Properties predicted by machine learning for possibly hypothetical materials

With ML-HSE, we obtain for BiMoO4 (I41/a, No. 88) a high-frequency dielectric constant ε∞ of 6.31. Calculations on PtAu2O5 (P-1, No. 2) with ML-HSE yield a high-frequency dielectric constant ε∞ of 6.88. Calculations on DyErB2O6 (Immm, No. 71) with ML-r²SCAN yield a high-frequency dielectric constant ε∞ of 3.27. With ML-r2SCAN and r2SCAN+rVV10, we obtain for Ba2CdSe3 (Pnma) a high-frequency dielectric constant ε∞ of 5.66. Calculations on LiThHPt2S5 (P1, No. 1) with ML-r2SCAN and HSE06 yield a high-frequency dielectric constant ε∞ of 8.0. With ML-HSE, we obtain for SrMnIrO6 (P-31c, No. 163) a high-frequency dielectric constant ε∞ of 6.00. Calculations on NiSb2O4 (P42/mbc, No. 135) with ML-HSE yield a high-frequency dielectric constant ε∞ of 4.45. Calculations on CoBi6I15 (Im-3m, No. 229) with ML-HSE yield a high-frequency dielectric constant ε∞ of 6.83. With ML-r²SCAN, we obtain for Ca2MgZnGe2Te6 (P1, No. 1) a r2SCAN high-frequency relative permittivity of 10.3. Calculations on Mg7Ca5O12 (P4/mmm, No. 123) with ML-r²SCAN yield a r2SCAN high-frequency relative permittivity of 3.29. Calculations on Li2U2SiO8H2 (I41/amd, No. 141) with ML-r²SCAN yield a high-frequency dielectric constant ε∞ of 3.78. With ML-r²SCAN, we obtain for Sr2GaN2I (P21/m) a high-frequency dielectric constant ε∞ of 4.72.